Estimated by a model fitted to DFT

At the ML-estimated r2SCAN+rVV10 level, CuAu(001) on top of CsAu(110) (remark: this method failed a lab check: work of separation) shows a work per unit area to separate the interface into two free surfaces of 1.43 J/m^2. At the ML-estimated r2SCAN+rVV10 level, CrN(100) on top of SrS2(112) shows a work per unit area to separate the interface into two free surfaces of 1.22 J/m^2. According to ML-estimated r2SCAN+rVV10, R32 Ni3Se2(10-11) on R-3m B13C2(01-15) has a work per unit area to separate the interface into two free surfaces of 2.05 J/m^2. According to ML-estimated r2SCAN+rVV10, Pm-3m YPd3(100) on R-3m RbLaS2(10-14) (remark: this method failed a lab check: work of separation) has a work per unit area to separate the interface into two free surfaces of 1.25 J/m^2. At the ML-estimated r2SCAN+rVV10 level, body-centered cubic W(110) on top of TmTl(100) shows a work per unit area to separate the interface into two free surfaces of 3.28 J/m^2. According to ML-estimated r2SCAN+rVV10, F-43m CuI(100) on Fm-3m SrF2(110) has a work per unit area to separate the interface into two free surfaces of 0.34 J/m^2. According to ML-estimated r2SCAN+rVV10, Pd(110) on top of hexagonal La(0001) has a work per unit area to separate the interface into two free surfaces of 4.42 J/m^2. According to ML-estimated r2SCAN+rVV10, PtSn2(111) on top of MoB(001) has a work per unit area to separate the interface into two free surfaces of 1.67 J/m^2. According to ML-estimated r2SCAN+rVV10, La2Sn2O7(100) on top of Sr2ZnN2(001) has a work per unit area to separate the interface into two free surfaces of 1.62 J/m^2. According to ML-estimated r2SCAN+rVV10, Ni3Sn4(100) on top of Ti6Ge5(110) has a work per unit area to separate the interface into two free surfaces of 2.72 J/m^2. According to ML-estimated r2SCAN+rVV10, KErS2(0001) on top of CuInSe2(101) has a work per unit area to separate the interface into two free surfaces of 0.33 J/m^2. According to ML-estimated r2SCAN+rVV10, body-centered cubic W(110) on top of Co2FeAl(111) has a work per unit area to separate the interface into two free surfaces of 5.15 J/m^2. According to ML-estimated r2SCAN+rVV10, CoB(001) on top of Ti3SiC2(0001) has a work per unit area to separate the interface into two free surfaces of 5.95 J/m^2. According to ML-estimated r2SCAN+rVV10, CaMg2Bi2(0001) on top of Ca5P3O12F(0001) has a work per unit area to separate the interface into two free surfaces of 0.95 J/m^2. According to ML-estimated r2SCAN+rVV10, MgCu2(100) on top of Ta3Al2C(100) has a work per unit area to separate the interface into two free surfaces of 3.59 J/m^2. According to ML-estimated r2SCAN+rVV10, Ta5Ge3(110) on top of Ta3Al2C(110) has a work per unit area to separate the interface into two free surfaces of 4.64 J/m^2. According to ML-estimated r2SCAN+rVV10, Cu(100) on top of Co2B(110) has a work per unit area to separate the interface into two free surfaces of 3.74 J/m^2. According to ML-estimated r2SCAN+rVV10, Co2MnGe(111) on top of BAs(111)B (remark: this method failed a lab check: work of separation) has a work per unit area to separate the interface into two free surfaces of 3.29 J/m^2. According to ML-estimated r2SCAN+rVV10, Fm-3m Pt(110) on Pm-3m Ca3SnO(110) (remark: this method failed a lab check: work of separation) has a work per unit area to separate the interface into two free surfaces of 3.04 J/m^2. At the ML-estimated r2SCAN+rVV10 level, P4/nmm ZrS(001) on P-3m1 ZrTe2(0001) shows a work per unit area to separate the interface into two free surfaces of 0.6 J/m^2. According to ML-estimated r2SCAN+rVV10, YbHg(110) on top of rhombohedral LaAlO3(11-20) (remark: this method failed a lab check: work of separation) has a work per unit area to separate the interface into two free surfaces of 1.48 J/m^2. At the ML-estimated r2SCAN+rVV10 level, Cu(110) on top of Ta(100) shows a work per unit area to separate the interface into two free surfaces of 4.06 J/m^2. According to ML-estimated r2SCAN+rVV10, I41/a BaMoO4(001) on Fm-3m RbF(100) has a work per unit area to separate the interface into two free surfaces of 0.53 J/m^2. According to ML-estimated r2SCAN+rVV10, Ga(111) on top of Sr2SnS4(100) (remark: this method failed a lab check: work of separation) has a work per unit area to separate the interface into two free surfaces of 0.76 J/m^2. At the ML-estimated r2SCAN+rVV10 level, TiH2(101) on top of FeNi3(110) shows a work per unit area to separate the interface into two free surfaces of 3.56 J/m^2. According to ML-estimated r2SCAN+rVV10, FeSn(20-21) on top of MoP(10-11) has a work per unit area to separate the interface into two free surfaces of 2.66 J/m^2. At the ML-estimated r2SCAN+rVV10 level, the SrO-terminated SrTiO3(001)–RuAl(110) interface (remark: this method failed a lab check: a work of adhesion's change between two substrates) shows a reversible work per unit area to separate the interface into two free surfaces of 0.85 J/m^2. According to ML-estimated r2SCAN+rVV10, HfIr3(100) on top of Pt(100) has a work per unit area to separate the interface into two free surfaces of 6.79 J/m^2. At the ML-estimated r2SCAN+rVV10 level, MoP(10-10) on top of LiRhO2(0001) (remark: this method failed a lab check: work of separation) shows a work per unit area to separate the interface into two free surfaces of 0.77 J/m^2. According to ML-estimated r2SCAN+rVV10, β-Co(100) on top of LiTaO3(11-20) (remark: this method failed a lab check: work of separation) has a work per unit area to separate the interface into two free surfaces of 1.64 J/m^2. According to ML-estimated r2SCAN+rVV10, SrPd2(111) on top of 4H SiC(11-20) (remark: this method failed a lab check: work of separation) has a work per unit area to separate the interface into two free surfaces of 2.41 J/m^2. According to ML-estimated r2SCAN+rVV10, P21/c HfO2(10-1) on Ibam Ba2ZnAs2(110) has a work per unit area to separate the interface into two free surfaces of 0.89 J/m^2.